Estimated by a model fitted to DFT

Within estimated r2SCAN+rVV10, tetragonal TaAs (001) covered by tetragonal Mo5Si3 (100) is found to have an ideal work of separation of 5.14 J/m^2.
Within estimated r2SCAN+rVV10, cubic LaPt2 (111) covered by tetragonal Co2B (211) is found to have an ideal work of separation of 3.16 J/m^2.
Within estimated r2SCAN+rVV10, cubic TmAu (111) covered by hexagonal V2AlC (0001) is found to have an ideal work of separation of 3.26 J/m^2.
Within estimated r2SCAN+rVV10, B2 TbMg (100) covered by B2 VTc (100) is found to have an ideal work of separation of 3.48 J/m^2.
Within estimated r2SCAN+rVV10, orthorhombic FeP2 (101) covered by orthorhombic LaRh (010) (remark: this method failed a lab check: work of separation) is found to have an ideal work of separation of 2.9 J/m^2.
tetragonal ZrO2 (101) covered by cubic LaMg2 (100) was studied in estimated r2SCAN+rVV10 (remark: this method failed a lab check: work of separation), where its ideal work of separation equals 1.35 J/m^2.
Within estimated r2SCAN+rVV10, I4/mmm Pt2Si(112) on I4/mcm BaTe2(112) (remark: this method failed a lab check: work of separation) is found to have an ideal work of separation of 1.3 J/m^2.
orthorhombic TlF (100) covered by tetragonal Co2B (211) was studied in estimated r2SCAN+rVV10 (remark: this method failed a lab check: work of separation), where its ideal work of separation equals 0.87 J/m^2.